Estimates, from a fitted model

# ML-estimated band-gap energy [eV]; ML-estimated bulk modulus B [gigapascals]
K2.97Rb0.03NaSe2O8 = 5.2 31.1
Gd2PBr3 (Pbcn, orthorhombic) = 2.1 30.2
MnSc0.01Te0.99 (P63/mmc) = 1.4 39.8
Na2TlSbS3 = 2.2 21.3
In7Sb3As4 = 0.13 54
CuSiAsO = 1.7 62
Al0.54Ga0.46N = 4.6 206
Ba2CaW0.95Mo0.05O6 = 3.4 123
AgInSe1.98S0.02 = 1.3 44.2
CsBa4Sb3Cl2O12 = 4.0 51
Bi0.9Dy0.1VO4 = 2.7 80
Cs2V2Sb1.98Nb0.02O11 (P21/c) = 2.5 61
Nd2TiMnO6 = 1.9 157
Tl2SnTe4 = 0.45 19.6
CrI2.92Cl0.08 = 0.9 17.5
MgAs4ZnSi2 (I-4) = 1.8 70